Surrogate-model predictions (not simulated directly):

When amorphous Si84Ta16 oxynitride with 22% N is calculated with an ML model of a learned potential, the density ρ is 3.32 g/cm3.
When a Cu3Au(111) contact to ML SnO is calculated with ML-r2SCAN+rVV10, the unrelaxed separation energy per unit area is 1.19 J m-2.
When Os(0001)/cubic perovskite-structured SrVO3(110) is calculated with ML-r2SCAN+rVV10 (remark: this method failed a lab check), the interface separation energy is 1.55 J m-2.
When V2OF5(011) surface (space group Pc) (from the bulk band edges) is calculated with ML-hybrid DFT (HSE06), the ionisation energy is 8.41 eV.
When Sc5In5Cu4Ag6 (space group Pmmm) is calculated with ML-DFT (r2SCAN), the plasma energy is 3.55 eV.
We ran ML-DFT (r2SCAN) on Ba2HfTcS6 (space group Fm-3m) and found that its electron effective mass m* is 0.32 mₑ.
When RbK2Au3As2 (space group P222) is calculated with ML-DFT (r2SCAN), the bulk elastic modulus is 23.2 GPa.
We ran ML-DFT (r2SCAN) on RbYbP3S9 (space group P-6c2) (remark: without LO-TO splitting) and found that its ω_max(Γ) is 632 1/cm.
When Sr5Pd3 (space group I4/mcm) is calculated with ML-DFT (r2SCAN), the predicted bandgap energy is 0.00 eV.
When the CaOs–a-ZrO2 interface is calculated with ML-DFT (r2SCAN) (remark: a learned potential made the glass; this method failed a lab check), the effective work function (EWF) is 3.57 eV.
We ran ML-r2SCAN+rVV10 on a two-layer TiNbTe4 slab (remark: this method failed a lab check) and found that its separation energy per unit area is 0.371 J m-2.
When Sr2Ga3Sn(11-23) surface (space group R-3m) is calculated with ML-DFT (r2SCAN), the work function φ is 3.17 eV.
We ran ML-DFT (r2SCAN) on a dilute Pd impurity in rhenium (Re) (space group P6_3/mmc) and found that its impurity solution energy relative to its pure element is 0.30 eV.
We ran ML-DFT (r2SCAN) on a WB/GaSb(100) Schottky junction and found that its interfacial energy σ is 1.78 J m-2.
When W28N46H26 glass (at.%, density 2.024 g/cm³) is calculated with ML-DFT (r2SCAN) (remark: a learned potential made the glass), the DC dielectric constant is 11.7.
When MnInO5 (space group Cc) is calculated with ML-r2SCAN+U, the E_f is -1.24 eV per atom.
When interstitial Sn diffusion in SnWN2 (space group P6_3mc) (path: the easiest) is calculated with ML-r2SCAN on a learned potential's paths, the migration barrier Em is 0.52 eV.
We ran ML-DFT (r2SCAN) on K2Nb3F9(001) surface (space group C2/m) and found that its ionisation energy is 4.07 eV.
When (MgO)0.742(Al2O3)0.124(TiO2)0.079(SiO2)0.056 glass is calculated with an ML model of a learned potential, the density ρ is 3.00 g/cm3.
We ran ML-r2SCAN+rVV10 with HSE06 band edges on a Cu3Au(111) contact to ML MoSSe (S side down) (remark: this method failed a lab check) and found that its n-type SBH is 0.39 eV.
When Ca3MgGe5Au6Se17 (space group P2_1/m) is calculated with ML-DD-RSH-CAM with spin-orbit coupling, the predicted bandgap energy is 1.85 eV.
When a TiC(100) contact to ML ZrSe2 is calculated with ML-r2SCAN+rVV10 with HSE06 band edges (remark: this method failed a lab check), the n-type SBH is 0.25 eV.
We ran ML-r2SCAN with HSE06 band edges on Co substituting for Al in La4Al2O9 (space group P2_1/c) (remark: further charges may be stable) and found that its acceptor level (0/−) above Ev is 3.20 eV.
We ran ML-hybrid DFT (HSE06) on NiTa4S8 (space group P63/mmc) and found that its predicted bandgap energy is 0.00 eV.